Estimates for ideal, clean interfaces

According to estimated r2SCAN+rVV10, a cubic ZrRu (100)/α-Ge3N4 (10-10) junction (remark: this method failed a lab check: work of separation) has a work of separation of 4.15 J m⁻².